# Values estimated by a neural network for known or invented materials (not simulated directly)

amorphous Al₂O₃ with a Mn₃Ir overlayer
functional: ML-DFT-r2SCAN
remark: a learned potential made the glass
unrelaxed work of separation: 2.0 J/m²

rhombohedral thallium cadmium fluoride (TlCdF₃) [R3c, #161]
functional: ML-DFT-r2SCAN
static permittivity: 18

CaMgNH [Pmmn], Mg and H on each other's sites, charge: 0
functional: ML-DFT-r2SCAN
energy to exchange two nearby atoms: 2.7 eV

P6222 NbGe2(0001) on C2/c LaNbO4(010)
functional: ML-r²SCAN+rVV10
remark: this method failed a lab check
work of separation: 1.0 J/m²

amorphous Hf57Al32La11 oxynitride with 6% N
functional: ML-DFT-r2SCAN
remark: a learned potential made the glass
static dielectric constant: 17

cubic TaN(100) on top of Bi₂Te₂S(0001)
functional: ML-r²SCAN+rVV10 with HSE06 band edges
remark: this method failed a lab check
electron barrier: -1.0 eV

Tl(0001) on Y2SiO5(−111) (X2 oxyorthosilicate structure)
functional: ML-r²SCAN+rVV10 with HSE06 band edges
electron barrier: 2.7 eV

amorphous Ge₀.₆Ba₀.₄O₁.₆ gate dielectric on ML WSe₂
functional: ML-r²SCAN with hybrid band edges
remark: a learned potential made the glass; this method failed a lab check
electron barrier: 1.4 eV